Machine-learned estimates follow: all values approximate what the named method would give, and none is a calculation or measurement. Some random noise has been added.

Note on the Ce(001)/Zr-ended aluminium diboride-type ZrB2(0001) boundary decorated with an amount of H equivalent to 1/3 ML (remark: this method has passed no lab check, and failed one on pairs that react): relaxed work of separation (impurity left on the energetically preferred surface) with ML-predicted r2SCAN+rVV10 is about 2.8 J/m².
In ML-predicted HSE06, the neutral-state binding energy associated with interstitial O and Se on the O sublattice on neighbouring sites in Sc2O3 (Ia-3) is 0.82 eV.
Q: What is the ML-predicted r2SCAN best-site segregation energy for an extra H atom between lattice sites sitting between the AuCu3 (relaxed from COD 9013496) film and the Si(001) surface (remark: an idealized interface)? A: -0.8 eV.
Using ML-predicted r2SCAN, we find that the dopant segregation energy for S at a site normally held by Si at the Si(001) face beneath a layer of ScP (remark: an idealized interface) is about -1.7 eV.
The table lists the ML-predicted r2SCAN best-site segregation energy for the Au_i defect placed at the amorphous In0.8Nb0.2O1.7-on-Si(001) interface (remark: an idealized interface; a learned potential made the glass) as -2.5 eV.
Going by ML-predicted r2SCAN, the relaxed work of adhesion for the Au(111)/rock salt-type SrO(001) boundary decorated with C at a dose of 3.8e14 cm^-2 (remark: not checked against measurements) should be 1.4 J/m2.
Modelling Be at a site normally held by Si at the interface between IrSi (MnP type) and SiGe(110) (remark: an idealized interface) with ML-predicted r2SCAN, one finds that the segregation energy (best interface site versus semiconductor bulk, negative values favour pile-up) is -1.0 eV.
Result for the H interstitial attached to a vacant site bordered by two N in substitutional positions in silicon, ML-predicted HSE06 level, sequential binding energy (energy with which the preformed neutral cluster holds one further neutral interstitial): 2.7 eV.
The ML-predicted r2SCAN data give the interfacial work of separation (both surfaces relaxed, impurity retained by the one that binds it more strongly) for Ir(111)/rhombohedral MoB2-type MoB2(01-12) with 8.1 atoms of Cl per square nanometre between film and substrate (remark: not checked against measurements) as 0.5 J/m².
The ML-predicted r2SCAN+rVV10 functional places the relaxed work of adhesion for a film of Au(111) on TaSi2(11-21) (C40 structure) with Cr at a dose of 1.0e15 cm^-2 at the interface (remark: this method has passed no lab check, and failed one on pairs that react) at about 3.4 J/m2.
For an interface between Sc and SiGe(110) containing S occupying one Si site (remark: an idealized interface), we find the ML-predicted r2SCAN interface segregation energy (referenced to the dopant inside the semiconductor, negative if the best interface site attracts it) to be -3.6 eV.
The ML-predicted r2SCAN functional places the interface segregation energy (referenced to the dopant inside the semiconductor, negative if the best interface site attracts it) for an extra Zn atom between lattice sites at the plane of contact between PtGe and Si(001) (remark: an idealized interface) at -2.4 eV.
The neutral complex binding energy that ML-predicted HSE06 assigns to the nearest-neighbour configuration of vanadium occupying one Sc site and one C atom in an interstitial position in bixbyite Sc2O3 is 4.3 eV.
Checked the ML-predicted HSE06 defect binding energy (pair and separate parts all uncharged, positive means bound) for O at an interstitial site immediately neighbouring the Pd_Al substitutional defect in AlN (P63mc) and got 1.7 eV.
[ML-predicted r2SCAN] The relaxed separation energy per unit area for Ru(0001) on MoO2(-101) (tugarinovite structure) with 3.7 atoms/nm² of S trapped beneath the film (remark: not checked against measurements) is 0.2 J/m².
